Ni, dilute solid solution of zirconium
functional: ML-r²SCAN
heat of solution from its element: -0.6 eV

Re (P6₃/mmc), dilute solid solution of scandium
functional: ML-r²SCAN
heat of solution from its element: 0.6 eV